Properties predicted by machine learning (not simulated directly).

formula & symmetry & theory & shear modulus [GPa] \\
\hline
Mn5Rh4Au4Sn & Cmmm & ML-DFT (r2SCAN) & 58 \\